According to ML-r2SCAN+rVV10, spinel CuAl5S8 (300 K) has a lattice thermal conductivity without isotope scattering of 8 W/mK.
According to ML-r2SCAN meta-GGA, ZrNiIn2 (No. 63) has a ħω_p of 3.0 eV.
According to ML-r2SCAN with HSE06 band edges, Se incorporated on the Bi sublattice in Bi25GaO39 (No. 1) (at the defect's most favorable μ limit) (remark: further charges may be stable) has a formation energy with the Fermi level at midgap of 1.0 eV.
At the ML-r2SCAN meta-GGA level, Ti3Au on Si(001), with segregated Al shows an interfacial energy σ of 0.2 J m-2.
At the ML-r2SCAN+rVV10 level, Ba2ScVSi2Se9 (No. 11) shows an estimated bandgap energy of 0.6 eV.
According to ML-r2SCAN meta-GGA, HfZr4N6(130) (No. 63) has a vacuum work function of 2.3 eV.
According to ML-r2SCAN+rVV10 with HSE06 band edges, Al incorporated on the Si sublattice in SiS2 (No. 72) (remark: further charges may be stable) has an acceptor level (0/1-) above E_v of 1.0 eV.
At the ML-r2SCAN with HSE06 band edges level, Zn incorporated on the Sc sublattice in Sc2Se3 (No. 70) (remark: further charges may be stable) shows an acceptor level (0/1-) above E_v of 0.0 eV.
At the ML-r2SCAN and r2SCAN+rVV10 level, TlAu31S16 (No. 166) shows an electronic contribution to the dielectric constant of 7.6.
According to ML-r2SCAN meta-GGA, Cu2Ge2Te3 (No. 166) (remark: without LO-TO splitting) has a maximum zone-center phonon frequency (no LO-TO splitting) of 191 1/cm.
According to ML-r2SCAN meta-GGA, cubic LaGaO3(110) has a r2SCAN E_ad(H2O) of -1.0 eV.
At the ML-r2SCAN meta-GGA level, crystalline Hf3AlC4 on amorphous ZrO2 with 7 O/nm² between them (remark: a learned potential made the glass) shows an unrelaxed work of adhesion of 3.1 J m-2.